Estimated by a model fitted to DFT

CoGa(111) deposited on Li(100); ML-predicted r2SCAN+rVV10; work of separation: 2.59 J/m2
P-3m1 La2O2Se(01-11) on P-3m1 SrZn2As2(10-11); ML-predicted r2SCAN+rVV10; work of separation: 1.13 J/m2
Sr<sub>2</sub>ZnN<sub>2</sub>(001) deposited on RbTmS<sub>2</sub>(0001); ML-predicted r2SCAN+rVV10; work of separation: 0.24 J/m2
Ta<sub>2</sub>Ni(110) deposited on LuPd(110); ML-predicted r2SCAN+rVV10; work of separation: 3.47 J/m2
LaRu<sub>2</sub>(100) deposited on ZrSi<sub>2</sub>(010); ML-predicted r2SCAN+rVV10; work of separation: 4.53 J/m2
Fm-3m Cu(111) on Pm-3m YZn(110); ML-predicted r2SCAN+rVV10; work of separation: 2.89 J/m2
Hf<sub>3</sub>AlN(021) deposited on TiRu(100); ML-predicted r2SCAN+rVV10; work of separation: 5.39 J/m2
SnF<sub>4</sub>(001) deposited on AlGaAs<sub>2</sub>(100) [zincblende (110)]; ML-predicted r2SCAN+rVV10; work of separation: 1.15 J/m2
Zr<sub>2</sub>InN(0001) deposited on MoB<sub>2</sub>(10-14); ML-predicted r2SCAN+rVV10; work of separation: 4.55 J/m2
BaO<sub>2</sub>(001) deposited on cubic C(100); ML-predicted r2SCAN+rVV10; work of separation: 1.17 J/m2
Ir(111) deposited on V<sub>2</sub>O<sub>5</sub>(001); ML-predicted r2SCAN+rVV10 (remark: this method failed a lab check: a work of adhesion's change between two substrates); work of separation: 0.96 J/m2
VB(001) deposited on RbDyO<sub>2</sub>(10-11); ML-predicted r2SCAN+rVV10 (remark: this method failed a lab check: work of separation); work of separation: 0.62 J/m2
CdTe(100) deposited on BAs(100); ML-predicted r2SCAN+rVV10; work of separation: 1.16 J/m2
VRh<sub>3</sub>(100) deposited on Ti<sub>3</sub>AlC<sub>2</sub>(0001); ML-predicted r2SCAN+rVV10; work of separation: 5.52 J/m2
I-42m V3S(100) on I4/mmm TaNi2(001); ML-predicted r2SCAN+rVV10; work of separation: 4.15 J/m2
Al<sub>3</sub>Sc(111) deposited on MgWO<sub>4</sub>(010); ML-predicted r2SCAN+rVV10 (remark: this method failed a lab check: a work of adhesion's change between two substrates); work of separation: 0.73 J/m2
ZrIr<sub>3</sub>(111) deposited on Pt<sub>2</sub>Ge(11-21); ML-predicted r2SCAN+rVV10; work of separation: 4 J/m2
I4/mcm CoSn2(101) on Cmmm Nb5B6(010); ML-predicted r2SCAN+rVV10; work of separation: 3.33 J/m2
HfSi(210) deposited on YB<sub>12</sub>(100); ML-predicted r2SCAN+rVV10; work of separation: 3.42 J/m2
PtS(101) deposited on Ba<sub>2</sub>HfS<sub>4</sub>(001); ML-predicted r2SCAN+rVV10; work of separation: 1.01 J/m2
ZrB<sub>12</sub>(111) deposited on Hf<sub>2</sub>Ge(112); ML-predicted r2SCAN+rVV10; work of separation: 4.98 J/m2
NbO(110) deposited on Rb<sub>2</sub>S<sub>3</sub>(100); ML-predicted r2SCAN+rVV10 (remark: this method failed a lab check: work of separation); work of separation: 2 J/m2
V<sub>5</sub>Si<sub>3</sub>(100) deposited on Rb<sub>2</sub>ZnCl<sub>4</sub>(011); ML-predicted r2SCAN+rVV10 (remark: this method failed a lab check: work of separation); work of separation: 0.91 J/m2
P6/mmm ScB2(0001) on Cmc21 BaZnF4(010); ML-predicted r2SCAN+rVV10 (remark: this method failed a lab check: work of separation); work of separation: 0.72 J/m2